ML-r²SCAN+rVV10 with HSE06 band edges gives the Ti5Si4 (101) [P4_12_12]/SrSi6N8 (100) [Imm2] interface (remark: this method failed a lab check) an electron barrier of 1.64 eV.
ML-r²SCAN+rVV10 with HSE06 band edges gives Im-3m Ta(100) on Pnma SrZnO2(001) (remark: this method failed a lab check) an electron barrier of 0.47 eV.
ML-r²SCAN+rVV10 with HSE06 band edges predicts that the W (110) [Im-3m]/AlN (0001)B [P6_3mc] interface, lattice match 3 (remark: this method failed a lab check) has an electron barrier of 2.04 eV.
ML-r²SCAN+rVV10 with HSE06 band edges predicts that the NdTe (100) [Fm-3m]/SmSI (0001) [R-3m] interface (remark: this method failed a lab check; 4f levels left out) has an electron barrier of 0.18 eV.
ML-r²SCAN+rVV10 with HSE06 band edges gives the Al (111) [Fm-3m]/LaOS (110) [Cmce] interface (remark: this method failed a lab check) an electron barrier of 1.73 eV.
ML-r²SCAN+rVV10 with HSE06 band edges gives Pm-3m SrMg(111) on 4H SiC(11-20) (remark: this method failed a lab check) an electron barrier of 1.82 eV.
ML-r²SCAN+rVV10 with HSE06 band edges predicts that Fm-3m InTe(111) on Fd-3m Si(111), fit 2 (remark: this method failed a lab check) has an electron barrier of 0.62 eV.
ML-r²SCAN+rVV10 with HSE06 band edges predicts that the Ni2Ge (100) [Pnma]/Si3N4 (0001) [P6_3/m] interface (remark: this method failed a lab check) has an electron barrier of 4.47 eV.
ML-r²SCAN+rVV10 with HSE06 band edges gives the Y2C3 (100) [I-43d]/InVO4 (011) [Cmcm] interface (remark: this method failed a lab check) an electron barrier of 0.70 eV.
ML-r²SCAN+rVV10 with HSE06 band edges predicts that P63/mmc V2AlC(0001) on P-3m1 SrMg2As2(10-11) (remark: this method failed a lab check) has an electron barrier of 0.18 eV.
ML-r²SCAN+rVV10 with HSE06 band edges predicts that the IrO2 (100) [P4_2/mnm]/SiS2 (010) [Ibam] interface (remark: this method failed a lab check) has an electron barrier of 2.73 eV.
ML-r²SCAN+rVV10 with HSE06 band edges predicts that the Er (10-10) [P6_3/mmc]/MgSe (100) [Fm-3m] interface, lattice match 2 (remark: this method failed a lab check; 4f levels left out) has an electron barrier of 0.01 eV.
ML-r²SCAN+rVV10 with HSE06 band edges gives C2/m Ta2Te3(20-1) on Pn-3m SiC2N4(100) (remark: this method failed a lab check) an electron barrier of 3.17 eV.
ML-r²SCAN+rVV10 with HSE06 band edges predicts that the W (110) [Im-3m]/Sr2Nb2O7 (010) [Cmc2_1] interface (remark: this method failed a lab check) has an electron barrier of -0.05 eV.
ML-r²SCAN+rVV10 with HSE06 band edges gives the WC (10-11) [P-6m2]/AgGaSe2 (101) [I-42d] interface (remark: this method failed a lab check) an electron barrier of 0.35 eV.
ML-r²SCAN+rVV10 with HSE06 band edges gives the Y2C3 (100) [I-43d]/C (100) [Fd-3m] interface (remark: this method failed a lab check) an electron barrier of 4.19 eV.
ML-r²SCAN+rVV10 with HSE06 band edges gives the LaTe (100) [Fm-3m]/LaOCl (001) [P4/nmm] interface (remark: this method failed a lab check) an electron barrier of 0.49 eV.
ML-r²SCAN+rVV10 with HSE06 band edges gives the NiSi (001) [Pnma]/ZnTiO3 (10-14) [R-3] interface (remark: this method failed a lab check) an electron barrier of 0.84 eV.
ML-r²SCAN+rVV10 with HSE06 band edges gives P6/mmm YB2(11-20) on F-43m ZnTe(100) (remark: this method failed a lab check) an electron barrier of 1.12 eV.
ML-r²SCAN+rVV10 with HSE06 band edges predicts that Fd-3m ZrMo2(111) on P-62m BaP(10-10) (remark: this method failed a lab check) has an electron barrier of 0.25 eV.
ML-r²SCAN+rVV10 with HSE06 band edges predicts that the Hf3Te2 (001) [I4/mmm]/Si3Ge (210) [P-4m2] [diamond structure (310)] interface (remark: this method failed a lab check) has an electron barrier of 0.46 eV.
ML-r²SCAN+rVV10 with HSE06 band edges gives the HoTe (100) [Fm-3m]/Y2SiO5 (20-1) [C2/c] interface, lattice match 2 (remark: this method failed a lab check; 4f levels left out) an electron barrier of 1.49 eV.
ML-r²SCAN+rVV10 with HSE06 band edges gives R-3m Bi(0001) on R-3 ZnTiO3(0001) (remark: this method failed a lab check) an electron barrier of 1.91 eV.
ML-r²SCAN+rVV10 with HSE06 band edges predicts that the VH2 (111) [Fm-3m]/CoSb3 (110) [Im-3] interface (remark: this method failed a lab check) has an electron barrier of 0.64 eV.